ML-DFT-r2SCAN gives a neutral missing technetium atom (V_Tc) in LaTcSi [P4/nmm, #129] (Tc-rich conditions) a defect formation energy of 1.72 eV.

ML-r²SCAN+rVV10 gives a neutral Bi vacancy in La2InBi5 [Cmmm] (Bi-rich) a defect formation energy of 0.39 eV.

ML-DFT-r2SCAN gives a neutral missing tantalum atom (V_Ta) in CsTa28Nb16Bi8 [P4/mmm, #123] (Ta-rich conditions) a defect formation energy of 1.65 eV.

ML-HSE06+D3 predicts that a neutral missing tellurium atom (V_Te) in chalcopyrite AgInTe2 (Te-rich conditions) has a defect formation energy of 2.17 eV.